compound  symmetry  system  functional  remark  formation energy E$_{f}$ of the defect with charge -1 for a Fermi level at the top of the valence band [eV]
MgCdTe2  P-4m2  Mg vacancy, in the growth that favours it most  ML-r2SCAN+rVV10 with HSE06 band edges  further charges may be stable  2.6